Learned estimates of DFT results for real and hypothetical materials (not calculations)

When Ni2In3 on BeTe(001) is calculated with ML-r2SCAN, the interface energy is 0.78 J/m².

We ran ML-r2SCAN on LiAlSe2 (lithium aluminum selenide) (R-3) and found that its hole mass is 1.84 m_e.

When the (131) surface of Na6As5Te (C2/m) is calculated with ML-r2SCAN, the work function is 3.58 eV.

When LaHfTaO$_6$ (P2$_1$/c) is calculated with ML-HSE06, the estimated band gap is 5.71 eV.

When the Mg$_{0.6875}$Hg$_{0.3125}$Se/In$_{0.25}$Al$_{0.75}$As$_{0.375}$Sb$_{0.625}$ interface on InP(001) is calculated with ML-HSE06 + SOC (remark: this method failed a lab check), the electron barrier from the first layer into the second is 0.86 eV.

We ran ML-r2SCAN+rVV10 with HSE06 band edges on CsH(100) [Fm$\bar{3}$m] contacted by YB$_6$(111) [Pm$\bar{3}$m], lattice match 3 (remark: this method failed a lab check) and found that its electron barrier is 1.33 eV.

We ran ML-r2SCAN+rVV10 on a learned potential's paths on interstitial Al (Al_i) diffusion in Al2InBTe4 (I-42m) (ion charge: 1, path: the easiest) and found that its migration barrier is 0.71 eV.

We ran ML-r2SCAN+rVV10 on melt-quenched amorphous Ge$_2$S$_{38}$Te$_{60}$ (remark: a learned potential made the glass) and found that its Young's modulus is 17.4 GPa.

We ran ML-r2SCAN+rVV10 on a RbNdO$_2$(0001) [R$\bar{3}$m]/TiSi$_2$(001) [Fddd] stack, lattice match 2 (remark: this method failed a lab check) and found that its work of separation is 0.28 J/m².

We ran ML-RPBE on the (11-20) surface of Sc13Tl3Ge3C2 (P-3m1) and found that its adsorption energy of OH by RPBE is -2.54 eV.

When Cs$_6$BaCdS$_6$O$_4$ (Pnma) is calculated with ML-r2SCAN and r2SCAN+rVV10, the electronic permittivity is 3.34.

We ran ML-r2SCAN+rVV10 on the (212) surface of PtTlPb (P4/mbm) and found that its work function is 4.02 eV.

When the Ti$_3$Ir/diamond(110) interface is calculated with ML-r2SCAN with HSE06 band edges (remark: this method failed a lab check), the electron barrier is 4.30 eV.

When the Ge$_{0.5}$Si$_{0.5}$/Ge$_{0.34375}$Si$_{0.65625}$ interface on GaAs(110) is calculated with ML-HSE06 + SOC (remark: this method failed a lab check), the hole barrier from the first layer into the second is 0.09 eV.

We ran ML-r2SCAN on YIr on ZnO(10-10) and found that its interface energy is -2.43 J/m².

When amorphous Si73W12Ni10Ti5 oxide is calculated with ML-r2SCAN (remark: a learned potential made the glass), the static dielectric constant is 4.99.